Read every value below as a machine-learned estimate of what the stated method would give, not as a calculation or measurement. Some random noise has been added.

For a system consisting of an interstitial Na atom at the plane of contact between YRh (relaxed from COD 2310893) and Si(111) (remark: an idealized interface), the surrogate r2SCAN interfacial segregation energy (energy at the preferred interface site, taking the semiconductor interior as zero) is -1.6 eV.
Applied to Pd on SiGe(110) with interstitial Na at the interface (remark: an idealized interface), surrogate r2SCAN gives the segregation energy as about -2.1 eV.
Turning to the Sn(100)/fluorite-type CoSi2(111) boundary decorated with 4.9 atoms/nm² of F (remark: not checked against measurements), the surrogate r2SCAN film-substrate work of separation (including relaxation, with the impurity remaining on the surface where it is more stable) amounts to 0.5 J/m².
For a system consisting of a complex of the Na_i defect and H at an interstitial site at nearest-neighbour separation in BeO, the surrogate HSE06 neutral-pair binding energy (positive when the pair is more stable than its separate neutral parts) is 1.5 eV.
Surrogate HSE06 puts the neutral complex binding energy for Co on the Si sublattice directly beside one Cr atom in an interstitial position in SiGe (F-43m) at 2.0 eV.
With exchange and correlation described by surrogate r2SCAN, the interfacial segregation energy for a substitutional Be atom at the boundary between Si(111) and a film of Sc5Si3 (remark: an idealized interface) is -1.24 eV.
For the minimum segregation energy (interface minus semiconductor interior, at the most favourable site) for Bi on a host lattice site at the interface that Si(110) forms with Ti (remark: an idealized interface), the surrogate r2SCAN value is -1.12 eV.
In the surrogate HSE06 description of one Co atom in place of a host Zn atom as a nearest neighbour of a single Zn vacancy in ZnS, the defect binding energy (pair and separate parts all uncharged, positive means bound) is 3.18 eV.
